compound; functional; remark; n-type Schottky barrier height [eV]
O-terminated diamond (110) with a PtCoO2 overlayer; ML-r2SCAN with HSE06 band edges; this method failed a lab check; 3.5
diamond (111) with a TiC overlayer; ML-r2SCAN with HSE06 band edges; this method failed a lab check; 4.3
InP (110) with a TaAl3 overlayer; ML-r2SCAN with HSE06 band edges; this method failed a lab check; 0.2
Si (001) with a PdAs2 overlayer; ML-r2SCAN with HSE06 band edges; this method failed a lab check; 0.6
InP (001) with a PdSb overlayer; ML-r2SCAN with HSE06 band edges; this method failed a lab check; 0.4
YRh on 6H-SiC(0001); ML-r2SCAN with HSE06 band edges; this method failed a lab check; 1.1
OsO2 on ZnO(000-1); ML-r2SCAN with HSE06 band edges; this method failed a lab check; 1.1
AlN (10-10) with a Tm overlayer; ML-r2SCAN with HSE06 band edges; "this method failed a lab check; 4f levels left out"; 2.3
AlGaSb2 (001) with a RhSi overlayer; ML-r2SCAN with HSE06 band edges; this method failed a lab check; 0.5
CaGe on ZnS(110); ML-r2SCAN with HSE06 band edges; this method failed a lab check; 0.8
H-terminated diamond (111) with an ErSi overlayer; ML-r2SCAN with HSE06 band edges; "this method failed a lab check; 4f levels left out"; 3.9
4H-SiC (000-1) with a ScGa2 overlayer; ML-r2SCAN with HSE06 band edges; this method failed a lab check; 1.3
4H-SiC (0001) with a ZrPd3 overlayer; ML-r2SCAN with HSE06 band edges; this method failed a lab check; 1.6
β-Ga2O3 (100) with a Ru2Si overlayer; ML-r2SCAN with HSE06 band edges; this method failed a lab check; 0.4
AlGaN2 (000-1) with a ScAs overlayer; ML-r2SCAN with HSE06 band edges; this method failed a lab check; 1.8
ZnO (0001) with a Ni3Sn4 overlayer; ML-r2SCAN with HSE06 band edges; this method failed a lab check; -0.1
LaSn3 on Ge(001); ML-r2SCAN with HSE06 band edges; this method failed a lab check; 0.3
SiGe (001) with a MoIr overlayer; ML-r2SCAN with HSE06 band edges; this method failed a lab check; 0.7
3C-SiC (001) with a PtBi overlayer; ML-r2SCAN with HSE06 band edges; this method failed a lab check; 0.8
TiIr on GaN(000-1); ML-r2SCAN with HSE06 band edges; this method failed a lab check; 0.7
GaN (000-1) with a Ti2AlN overlayer; ML-r2SCAN with HSE06 band edges; this method failed a lab check; -0.1
diamond (001) with a NiSi2 overlayer; ML-r2SCAN with HSE06 band edges; this method failed a lab check; 4.6
InP (110) with a ScCu overlayer; ML-r2SCAN with HSE06 band edges; this method failed a lab check; 0.1
NiZn on InGaAs2(110); ML-r2SCAN with HSE06 band edges; this method failed a lab check; -0.1
Er5Si3 on InAs(110); ML-r2SCAN with HSE06 band edges; "this method failed a lab check; 4f levels left out"; -0.5
Ge (001) with a HfZn2 overlayer; ML-r2SCAN with HSE06 band edges; this method failed a lab check; 0.4
Ga2AsSb (001) with a RuSb overlayer; ML-r2SCAN with HSE06 band edges; this method failed a lab check; 0.2
Si (001) with a PtSn overlayer; ML-r2SCAN with HSE06 band edges; this method failed a lab check; 0.7
Mo3Si on 4H-SiC(000-1); ML-r2SCAN with HSE06 band edges; this method failed a lab check; 1.4
SiGe (110) with a VGe2 overlayer; ML-r2SCAN with HSE06 band edges; this method failed a lab check; 0.7
diamond (111) with a Co overlayer; ML-r2SCAN with HSE06 band edges; this method failed a lab check; 4.3
Si (001) with a NbRh overlayer; ML-r2SCAN with HSE06 band edges; this method failed a lab check; 0.5